{"formula": "ScSi (111) [Cmcm]/HfZrO4 (10-2) [P21] [ferroelectric hafnia (210)] interface", "xc": "ML-r2SCAN+rVV10 with HSE06 band edges", "remark": "this method failed a lab check", "electron injection barrier [eV]": 1.49}
{"formula": "P4/mmm CoPt(001) on Pbca HfO2(011)", "xc": "ML-r2SCAN+rVV10 with HSE06 band edges", "remark": "this method failed a lab check", "electron injection barrier [eV]": 2.13}
{"formula": "Cmcm ScGe(001) on P-3m1 Ba3MgNb2O9(11-20)", "xc": "ML-r2SCAN+rVV10 with HSE06 band edges", "remark": "this method failed a lab check", "electron injection barrier [eV]": 0.18}
{"formula": "Fm-3m Ir(111) on Fd-3m C(100), fit 2", "xc": "ML-r2SCAN+rVV10 with HSE06 band edges", "remark": "this method failed a lab check", "electron injection barrier [eV]": 4.38}